Surrogate-model predictions

Calculations on Fm-3m PbSe(100) on C2/m Ga2O3(100) with ML-predicted r2SCAN+rVV10 yield an ideal work of separation (W_sep) of 0.4 J/m2. Calculations on lanthanum oxychloride (001) with an Ir₂Si(001) overlayer with ML-predicted r2SCAN+rVV10 (remark: this method failed a lab check: work of separation) yield an ideal work of separation (W_sep) of 0.5 J/m2. With ML-predicted r2SCAN+rVV10, we obtain for R-3m RbSmO2(10-14) on R-3m CaCN2(01-12) an ideal work of separation (W_sep) of 0.8 J/m2. Calculations on P63/mmc SrAgP(10-12) on R-3m Bi2Te3(0001) with ML-predicted r2SCAN+rVV10 yield an ideal work of separation (W_sep) of 0.6 J/m2. With ML-predicted r2SCAN+rVV10, we obtain for F-43m InP(110) on P-3m1 Sm2O2S(01-11) an ideal work of separation (W_sep) of 0.5 J/m2. With ML-predicted r2SCAN+rVV10, we obtain for ThRh₃(110) with a Cr₃C(010) overlayer an ideal work of separation (W_sep) of 5.4 J/m2. Calculations on zinc selenide (110) with a hexagonal niobium nitride (101̄1) overlayer with ML-predicted r2SCAN+rVV10 (remark: this method failed a lab check: work of separation) yield an ideal work of separation (W_sep) of 2.1 J/m2. With ML-predicted r2SCAN+rVV10, we obtain for tungsten carbide (101̄0) with a LaPd₃(110) overlayer an ideal work of separation (W_sep) of 3.4 J/m2.